Surrogate-model predictions

Crystal, Theory, Remark, Result
tetragonal CoPt (100) on an orthorhombic Cu2SnTe3 (101) substrate, ML-estimated r²SCAN+rVV10, -, work of separation (WoS) 2.61 J m-2
tetragonal NbAs (001) on an orthorhombic Ti9Se2 (010) substrate, ML-estimated r²SCAN+rVV10, -, work of separation (WoS) 3.66 J m-2
P63/mmc Ru(10-11) on R-3m NaInS2(10-14), ML-estimated r²SCAN+rVV10, this method failed a lab check: work of separation, work of separation (WoS) 2.12 J m-2
Al (111) on an orthorhombic perovskite-structured LaScO3 (100) substrate, ML-estimated r²SCAN+rVV10, this method failed a lab check: a work of adhesion's change between two substrates, interfacial cleavage energy 1.27 J m-2
rhombohedral MoB2 (10-14) on a trigonal Ag2F (01-11) substrate, ML-estimated r²SCAN+rVV10, -, work of separation (WoS) 1.91 J m-2
trigonal Ta2C (01-11) on a NaCl-type ThP (100) substrate, ML-estimated r²SCAN+rVV10, -, work of separation (WoS) 2.19 J m-2
cubic RuAl (110) on a tetragonal Mo5Si3 (110) substrate, ML-estimated r²SCAN+rVV10, -, work of separation (WoS) 4.51 J m-2
AgMg (110) on a MoSi-terminated A15-structured Mo3Si (001) substrate, ML-estimated r²SCAN+rVV10, "this method has passed no lab check, and failed one on pairs that react", interfacial cleavage energy 2.51 J m-2
Fd-3m TiW(110) [bcc (110)] on P63/mmc Na3As(0001), ML-estimated r²SCAN+rVV10, this method failed a lab check: work of separation, work of separation (WoS) 1.12 J m-2
cubic ScPd3 (111) on an orthorhombic perovskite BaTiO3 (100) substrate, ML-estimated r²SCAN+rVV10, this method failed a lab check: work of separation, work of separation (WoS) 1.8 J m-2
tetragonal NbRu (101) on a t-ZrO2 (100) substrate, ML-estimated r²SCAN+rVV10, this method failed a lab check: work of separation, work of separation (WoS) 2.29 J m-2
orthorhombic CuTe (001) on a hexagonal NbB2 (0001) substrate, ML-estimated r²SCAN+rVV10, -, work of separation (WoS) 2.07 J m-2
orthorhombic Ag2SeO4 (001) on an orthorhombic AlGaN2 (010) [wurtzite (10-10)] substrate, ML-estimated r²SCAN+rVV10, -, work of separation (WoS) 1.7 J m-2
cubic YMg (100) on an orthorhombic perovskite NaMgF3 (010) substrate, ML-estimated r²SCAN+rVV10, this method failed a lab check: work of separation, work of separation (WoS) 1.33 J m-2
orthorhombic Fe3Al2Si4 (001) on a hexagonal ScTe (10-10) substrate, ML-estimated r²SCAN+rVV10, -, work of separation (WoS) 1.32 J m-2
CsCl-type HoMg (100) on a t-HfO2 (100) substrate, ML-estimated r²SCAN+rVV10, this method failed a lab check: work of separation, work of separation (WoS) 2.03 J m-2
Ru (0001) on a zabuyelite-structured Li2CO3 (001) substrate, ML-estimated r²SCAN+rVV10, this method failed a lab check: a work of adhesion's change between two substrates, interfacial cleavage energy 0.46 J m-2
hexagonal MoC (10-10) on a cubic BaO (100) substrate, ML-estimated r²SCAN+rVV10, this method failed a lab check: work of separation, work of separation (WoS) 0.78 J m-2
hexagonal Zn (0001) on an orthorhombic LaRh (010) substrate, ML-estimated r²SCAN+rVV10, -, work of separation (WoS) 1.76 J m-2
tetragonal YSi2 (101) on a tetragonal Hf3Ge2 (111) substrate, ML-estimated r²SCAN+rVV10, -, work of separation (WoS) 3.24 J m-2
β-Ta2N (11-2-1) on a hexagonal WC (10-10) substrate, ML-estimated r²SCAN+rVV10, -, work of separation (WoS) 5.46 J m-2
P-6m2 WC(10-10) on Cmc21 SrBi2Ta2O9(100), ML-estimated r²SCAN+rVV10, this method failed a lab check: work of separation, work of separation (WoS) 1.78 J m-2
MgCu2-type ScNi2 (111) on a cubic InAs (110) substrate, ML-estimated r²SCAN+rVV10, this method failed a lab check: work of separation, work of separation (WoS) 2.34 J m-2
trigonal ZrTe2 (0001) on a tetragonal Nb5Se4 (110) substrate, ML-estimated r²SCAN+rVV10, -, work of separation (WoS) 0.51 J m-2